Crystal; Method; Remark; Electron injection barrier [eV]
Pd(111)/AgScSe2(0001) contact; ML-r2SCAN+rVV10 with HSE06 band edges; this method failed a lab check; 1.01
LaNi2(111)/KBr(100) contact; ML-r2SCAN+rVV10 with HSE06 band edges; this method failed a lab check; 0.76
PtTe2(0001)/CdO(100) contact, fit 2; ML-r2SCAN+rVV10 with HSE06 band edges; this method failed a lab check; -0.29
Ta(110)/Ga2AsP(100) [zincblende (110)] contact; ML-r2SCAN+rVV10 with HSE06 band edges; this method failed a lab check; 0.78
CoPt(001)/Y3TaO7(010) contact, fit 3; ML-r2SCAN+rVV10 with HSE06 band edges; this method failed a lab check; 1.91
LaZn(100)/TiS3(001) contact; ML-r2SCAN+rVV10 with HSE06 band edges; this method failed a lab check; -0.03
Ir(111)/CuGaTe2(110) contact; ML-r2SCAN+rVV10 with HSE06 band edges; this method failed a lab check; 0.49
SiTe2(0001)/Ac2O3(0001) contact; ML-r2SCAN+rVV10 with HSE06 band edges; this method failed a lab check; 3.96
Ni3Se2(10-11)/Ag2BaSnSe4(001) contact; ML-r2SCAN+rVV10 with HSE06 band edges; this method failed a lab check; 0.64
Ti5Al2C3(0001)/Ba3As14(010) contact; ML-r2SCAN+rVV10 with HSE06 band edges; this method failed a lab check; 1.10
Li(100)/MnS(100) contact; ML-r2SCAN+rVV10 with HSE06 band edges; this method failed a lab check; 0.82
HoAs(100)/cubic La2O3(110) contact; ML-r2SCAN+rVV10 with HSE06 band edges; "this method failed a lab check; 4f levels left out"; 1.52
Cmmm Ta5B6(111) on Fm-3m HgF2(110); ML-r2SCAN+rVV10 with HSE06 band edges; this method failed a lab check; -0.20
PtCoO2(0001)/CdTe(100) contact; ML-r2SCAN+rVV10 with HSE06 band edges; this method failed a lab check; 0.38
R32 Ni3Se2(01-12) on Pbcm PbO(100), fit 2; ML-r2SCAN+rVV10 with HSE06 band edges; this method failed a lab check; 1.73
NiSb2(010)/PbS(110) contact; ML-r2SCAN+rVV10 with HSE06 band edges; this method failed a lab check; -0.01